These calculated values have been blurred a little, so none is exact.

Property: segregation energy per defect; system: a Σ3 twist (110) grain boundary in Mo with its roomy atom taken out and S for its tight atom; approximate DFT-r2SCAN value: about -1.3 eV.
The segregation energy per defect obtained with approximate r2SCAN (VASP, on a learned potential's structure, cutoff ev: 450, mesh ang: 32, semicore: True) for a (20-21) grain boundary in Ru with O in hole 2 is about -0.94 eV.
Next is the C-segregated Σ5(310) boundary in Cu (interstitial position 1), where approximate r2SCAN (VASP, on a learned potential's structure, cutoff ev: 450, mesh ang: 32) puts the segregation energy per defect at -0.75 eV.
For a Σ3(111) grain boundary in Mo with O for its roomy atom, in a 2-fold cell, the approximate DFT-r2SCAN segregation energy per defect is -2.3 eV.
The short answer is that the approximate HSE06 (Ansatz, on a learned potential's structure, coarse mesh) segregation energy per defect for a Σ5(210) grain boundary in Cu with C in hole 2, in a 2-fold cell is -0.6 eV.
For Mo Σ3(112) GB + V_Mo (loose site, 2× cell), the segregation energy per defect expected from approximate r2SCAN (Ansatz, relaxing) is -0.64 eV.
For a Σ3(112) grain boundary in Cu with C in hole 1 and C in hole 3 and its roomy atom taken out and its tight atom taken out, we find the approximate r2SCAN (Ansatz, relaxing) segregation energy per defect to be about -0.1 eV.
For a Σ3(112) boundary in tungsten containing an interstitial nitrogen impurity at site 1, the approximate HSE06 (Ansatz, on a learned potential's structure, mesh ang: 24) segregation energy per defect is -1.64 eV.
When a Σ = 19 (116) boundary in molybdenum with one sulfur atom in each of interstices 1 and 3 is treated with approximate DFT-r2SCAN, the segregation energy per defect is -2.7 eV.
With exchange and correlation described by approximate r2SCAN (Ansatz, on a learned potential's structure, mesh ang: 45), the segregation energy per defect for a Σ5 twist (100) grain boundary in Cu with its roomy atom taken out is -0.9 eV.
The table lists the approximate r2SCAN (Ansatz, on a learned potential's structure, mesh ang: 32) segregation energy per defect for a Ru (101̄5) grain boundary with interstitial C at sites 1 and 2 and substitutional O at the tight site as about -1.56 eV.
At the approximate DFT-r2SCAN level, the segregation energy per defect for the Cu Σ3(111) grain boundary with S substituted at the loose site and a vacancy at the tight site (7× supercell) is -0.26 eV.
The segregation energy per defect obtained with approximate r2SCAN (Ansatz, on a learned potential's structure, grain ang: 14, mesh ang: 24) for a Σ3(112) W grain boundary co-doped with H at interstitial position 3 and Si on the small-volume W site is 0.03 eV.
Question: For a Σ17(410) grain boundary in W with F in hole 2 and S in hole 3 and O for its roomy atom, what is the segregation energy per defect in approximate DFT-r2SCAN? Answer: about -3.03 eV.
Going by approximate r2SCAN (Ansatz, on a learned potential's structure, mesh ang: 32), the segregation energy per defect for the O-decorated Σ11(113) Cu GB (interstitial positions 1 and 2 occupied, 2-fold cell) should be -0.66 eV.
Result for a (112̄2) grain boundary of ruthenium whose interstitial holes 2 and 3 are both filled by C, approximate LDA (VASP, on a learned potential's structure) level, segregation energy per defect: -1.3 eV.
